PdSn/AlGaN2 (0001) by ML-DFT-r2SCAN → interfacial energy σ 1.70 J/m^2
HfAl3/α-Ga2O3 (0001) by ML-DFT-r2SCAN → interfacial energy σ -3.27 J/m^2
Ta2Co/CdTe (110) by ML-DFT-r2SCAN → interfacial energy σ 1.11 J/m^2
CuS on H-terminated diamond(111) by ML-DFT-r2SCAN → interfacial energy σ -0.12 J/m^2